Learned estimates of DFT results for materials that may not exist

When amorphous Bi48Mo34B18 oxide is calculated with ML-r²SCAN (remark: a learned potential made the glass), the static dielectric constant is 20.